# Neural-network predictions (not calculations)

[ML-r2SCAN+rVV10 with HSE06 band edges] PtSe2 monolayer/VN(100) (remark: this method failed a lab check): Schottky barrier height for electrons = 0.5 eV
[ML-r2SCAN+rVV10 with HSE06 band edges] monolayer Sb2Te3 on Co(10-10) (remark: this method failed a lab check): Schottky barrier height for electrons = -0.3 eV
[ML-r2SCAN+rVV10 with HSE06 band edges] monolayer GaS on VTe2 (remark: this method failed a lab check): Schottky barrier height for electrons = 1.2 eV
[ML-r2SCAN+rVV10 with HSE06 band edges] GeS monolayer/Ag(100) (remark: this method failed a lab check): Schottky barrier height for electrons = 0.8 eV
[ML-r2SCAN+rVV10 with HSE06 band edges] PtSe2 monolayer/IrO2(110) (remark: this method failed a lab check): Schottky barrier height for electrons = 1.1 eV
[ML-r2SCAN+rVV10 with HSE06 band edges] monolayer SnO on Fe(110) (remark: this method failed a lab check): Schottky barrier height for electrons = 1.7 eV
[ML-r2SCAN+rVV10 with HSE06 band edges] α-In2Se3 monolayer (tetrahedral In down)/Y(0001) (remark: this method failed a lab check): Schottky barrier height for electrons = 0.4 eV
[ML-r2SCAN+rVV10 with HSE06 band edges] MoSSe monolayer (S side down)/TiTe2 (remark: this method failed a lab check): Schottky barrier height for electrons = 0.6 eV